Estimates from a network trained on simulations for materials that may not exist (not simulated directly)

[ML-DFT-r2SCAN] monoclinic HoErLuYO6 in Cm, V_O⁰ defect, in the oxygen-rich limit: energy of formation = 6.99 eV
[ML-DFT-r2SCAN] triclinic Sn12O23 in P1, V_Sn⁰ defect, in the tin-rich limit: energy of formation = 6.68 eV
[ML-DFT-r2SCAN] monoclinic SrNb2Al3NO8 in C2, V_O⁰ defect, in the oxygen-rich limit: energy of formation = 5.98 eV
[ML-r2SCAN+rVV10] orthorhombic Rh4Se3 in Pnnm, V_Rh⁰ defect, in the rhodium-rich limit: energy of formation = 0.31 eV
[ML-DFT-HSE06] Na2ZnGeS4 in Pmn21, neutral S vacancy, S-rich: energy of formation = 2.05 eV
[ML-r2SCAN+rVV10] orthorhombic Li2Sr4BiAsTe2 in Pmmn, V_Te⁰ defect, in the tellurium-rich limit: energy of formation = 4.67 eV
[ML-DFT-r2SCAN] tetragonal Rh2VSn in I4/mmm, Vac_Rh⁰ defect, in the rhodium-rich limit: energy of formation = 1.70 eV
[ML-DFT-r2SCAN] orthorhombic MnPdPt in Pmm2, V_Mn⁰ defect, in the manganese-rich limit: energy of formation = 2.43 eV